Estimates, from a fitted model

# ML-estimated fundamental gap [electronvolts]; ML-estimated shear modulus G [GPa]; ML-estimated formation enthalpy [eV atom⁻¹]
Na2SrAs0.1P1.9H16Se6O8 3.66 9.8 -1.1
ZnHg3(TeCl2)2 2.58 10.4 -0.76
K3YW4O15 3.78 28.9 -2.5
CsTi2O6 3.06 39.0 -2.6
Al2GePbS0.24Se5.76 2.08 16.2 -0.71
EuO3Sn 2.22 82 -2.6
Ge6H12S24Sr6 3.65 18.5 -0.9
SrZnTe0.5S0.5O 2.55 27.4 -2.0